ZnPt2Sb2 in C2/m was studied in ML-r²SCAN, where its energy of the lowest-lying plasmon equals 15.6 eV. Within ML-r²SCAN, GeIn12Sr3 in P4/mmm is found to have an energy of the lowest-lying plasmon of 11.3 eV. Within ML-r²SCAN, RhZn4Ga3 intermetallic in P4/mmm is found to have an energy of the lowest-lying plasmon of 14.2 eV. Within ML-r²SCAN, W4CoMg intermetallic in P4/mmm is found to have an energy of the lowest-lying plasmon of 19.5 eV.